BaSiO3(001) [P2_12_12_1] with a Ta2N(11-2-1) [P-31m] overlayer; ML-r2SCAN+rVV10 with HSE06 band edges (remark: this method failed a lab check); n-type barrier height 0.96 eV
(0 1 -1)-oriented triclinic Mg2Ge2AsP11O2 surface in P-1; an ML model of the study of adsorption in HSE06+D4 (starting from r2SCAN's structures); energy of adsorption of CO from the D4-corrected HSE06 hybrid functional -0.53 eV
orthorhombic ReSi3Cl15 in Pmmn; ML-HSE; estimated E_gap 1.96 eV
BeRh2Se4 in Fd-3m, Rh vacancy, in the growth that favours it most; ML-r2SCAN with HSE06 band edges (remark: further charges may be stable); formation energy (EF = Eg/2) 1.99 eV
C2/c LiTa3O8(110) on P63/mmc WS2(0001); ML-r2SCAN+rVV10 with HSE06 band edges; valence-band edge of LiTa3O8 above that of WS2 -3.80 eV
trigonal LiAgMnCl6 in P-31c; ML-r2SCAN+U; estimated E_gap 0.06 eV
amorphous Zr86Ba9Si5 oxynitride with 46% N; ML-r2SCAN with HSE06's shift (remark: a learned potential made the glass; this method failed a lab check); estimated Tauc gap 3.11 eV
monoclinic Ba2BiTe4 in C2/m; ML-r2SCAN+rVV10; shear elastic modulus 12.3 GPa
AlAs0.4375Sb0.5625/In0.8125Al0.1875As0.875P0.125 on Cd0.25Mg0.75Se(110); ML-HSE06 + SOC (remark: this method failed a lab check); valence-band edge of AlAs0.4375Sb0.5625 above that of In0.8125Al0.1875As0.875P0.125 0.16 eV
TiNbWIr in F-43m; ML-r²SCAN; formation energy -0.49 eV per atom
monoclinic Zn3O2Se in P2_1/c, Cl substitutional on O; ML-r2SCAN with HSE06 band edges (remark: further charges may be stable); charge-state transition level (1-/0) referenced to the VBM 2.29 eV
triclinic C11H9NO2 in P-1; ML-HSE; estimated E_gap 3.29 eV